# Values estimated by a neural network for real and hypothetical materials (not calculations)

Calculations on SrTi₂O₅ [Pmmn] with ML-HSE06 yield an estimated bandgap energy of 4.61 eV.
With ML-HSE06, we obtain for Bi₂MnF₁₂ [P1] an estimated bandgap energy of 3.00 eV.
With ML-HSE06, we obtain for CaHgI₄ [P2/m] an estimated bandgap energy of 2.34 eV.
Calculations on TiGeO3 [R-3] with ML-HSE06+D3 yield an estimated bandgap energy of 1.89 eV.
With ML-HSE06, we obtain for Al₂InFe₅B₅ [C2/c] an estimated bandgap energy of 0.00 eV.
With ML-HSE06, we obtain for Y₂Sc₁₂SnHfO₂₄ [R3̄] an estimated bandgap energy of 3.47 eV.
With ML-HSE06, we obtain for MnTeSe [F-43m] an estimated bandgap energy of 0.00 eV.
Calculations on stannite Cu₂ZnGeTe₄ with ML-HSE06 yield an estimated bandgap energy of 0.36 eV.
Calculations on RbMg₄(PO₄)₃ [Pnnm] with ML-HSE06 yield an estimated bandgap energy of 6.85 eV.
With ML-HSE06, we obtain for Cs₂RbTlF₄ [P1] an estimated bandgap energy of 5.29 eV.
Calculations on Mg2BiYS4 [P2/m] with ML-HSE06 yield an estimated bandgap energy of 0.00 eV.
Calculations on C₈H₈ClNO₆ [P1̄] with ML-HSE06 yield an estimated bandgap energy of 3.94 eV.
Calculations on BaSrFeF₇ [P2₁/c] with ML-HSE06 yield an estimated bandgap energy of 5.28 eV.
With ML-PBE0, we obtain for ZnPdSiO₅ [P2₁/c] an estimated bandgap energy of 3.30 eV.
Calculations on Ti₅Sb₃Se [P6₃/mcm] with ML-HSE06 yield an estimated bandgap energy of 0.00 eV.
With ML-HSE06, we obtain for CaNa₂AlF₈ [P2/m] an estimated bandgap energy of 3.40 eV.
Calculations on C₇H₇FCuCo [P2₁/c] with ML-HSE06 yield an estimated bandgap energy of 3.51 eV.
Calculations on MgAlSbS [Pca21] with ML-DD-RSH-CAM with spin-orbit coupling yield an estimated bandgap energy of 2.48 eV.
Calculations on calcium metaborate [Pa3̄] with ML-GW (G0W0 from r²SCAN) yield an estimated bandgap energy of 9.18 eV.
Calculations on IrTiO₄ [I4₁/a] with an ML model of an optimally tuned hybrid with spin-orbit coupling yield an estimated bandgap energy of 1.09 eV.
Calculations on KCr(SO4)2 [P-3] with ML-HSE06 yield an estimated bandgap energy of 5.03 eV.
Calculations on HgMn₂N₂ [P3₂21] with ML-HSE06 yield an estimated bandgap energy of 0.03 eV.
Calculations on Fr₂TlScCl₆ [Fm3̄m] with ML-DD-RSH-CAM with spin-orbit coupling yield an estimated bandgap energy of 6.00 eV.
With ML-HSE06, we obtain for HfTiIr2Sb2 [Pm] an estimated bandgap energy of 1.59 eV.